According to ML-r²SCAN with HSE06 band edges, InAlP2(001) covered by YGe (remark: this method failed a lab check) has a φ_Bn of 0.9 eV.
At the ML-r²SCAN with HSE06 band edges level, CdSe(000-1) covered by HfSn (remark: this method failed a lab check) shows a φ_Bn of 0.0 eV.
According to ML-r²SCAN with HSE06 band edges, PdBi2 on AlSb(001) (remark: this method failed a lab check) has a φ_Bn of 1.0 eV.
According to ML-r²SCAN with HSE06 band edges, 4H-SiC(0001) covered by Sc5Sn3 (remark: this method failed a lab check) has a φ_Bn of 1.1 eV.